Calculated results with some random noise added

| Compound | Symmetry | System | Method | Remark | Result |
|---|---|---|---|---|---|
| bulk hexagonal BN | - | mobile interstitial K with charge +1 | approximate HSE06 | - | activation energy for migration (within the (0 0 1) plane) 0.06 eV |
| Rh | Fm-3m | Ni_Rh bound to a nearest-neighbour Rh vacancy, fcc | approximate r2SCAN | - | rate-limiting migration barrier (in all three dimensions) 0.81 eV |
| SnO2 | P42/mnm | interstitial Co atoms with charge +3, rutile | approximate r2SCAN | At the highest saddle the closed shell isn't the lowest electronic state; If the spin changes on the way, to 2 unpaired electrons, the barrier in r2SCAN could be as low as 1.11 eV; If the spin changes on the way, to 2 unpaired electrons, the barrier in HSE06 could be as low as 0.92 eV; If the spin changes on the way, to 4 unpaired electrons, the barrier in r2SCAN in the smaller cell could be as low as 1.18 eV | energy barrier for diffusion (excluding formation) (along [0 0 1]) 2.76 eV |
| zinc-blende ZnTe | - | Na_Zn with a neighbouring V_Zn with charge -3 | approximate HSE06 | The guest and the vacancy have formal charges of one sign, so they may repel, and be kept together only by the definition; In r2SCAN a form with the empty site further from the guest, or the host further rearranged, lies up to 0.2 eV below the lowest compact form | hopping barrier for long-range diffusion (in all three dimensions) 1.19 eV |
| Ge | Fd-3m | Ge-site C with an adjacent Ge vacancy in charge state -2, diamond-cubic | approximate r2SCAN | - | migration energy (in all three dimensions) 2.56 eV |
| bixbyite Y2O3 | - | Cl_O with a neighbouring V_O in the +1 charge state | approximate r2SCAN | At the highest saddle the closed shell isn't the lowest electronic state; If the spin changes on the way, to 2 unpaired electrons, the barrier in r2SCAN could be as low as 2.29 eV | activation energy for migration (in all three dimensions) 2.44 eV |
| zinc-blende GaP | - | Mg_Ga bound to a nearest-neighbour Ga vacancy, q = -4 | approximate HSE06 | The guest and the vacancy have formal charges of one sign, so they may repel, and be kept together only by the definition; In r2SCAN a form with the empty site further from the guest, or the host further rearranged, lies up to 0.3 eV below the lowest compact form; The r2SCAN search in 216 sites also met a path whose top is at only about 1.8 eV | activation energy for migration (in all three dimensions) 2.07 eV |
| Y3Al5O12 | Ia-3d | interstitial Zr diffusion, garnet, charge +4 | approximate r2SCAN | In r2SCAN a form with the displaced host atom further from the guest, or the host further rearranged, lies up to 0.2 eV below the lowest compact form | migration enthalpy (in all three dimensions) 1.99 eV |
| Co | P63/mmc | migration of interstitial O, hcp | approximate r2SCAN | - | energy barrier for diffusion (excluding formation) (within the (0 0 1) plane) 1.01 eV |
| BAs | - | Mg atom at an interstitial site with charge +2, zinc-blende | approximate r2SCAN | - | migration barrier (in all three dimensions) 2.36 eV |
| Al2O3 | C2/m | S_O with a neighbouring V_O in charge state +2, θ-phase | approximate HSE06 | - | diffusion barrier (along [0 1 0]) 2.16 eV |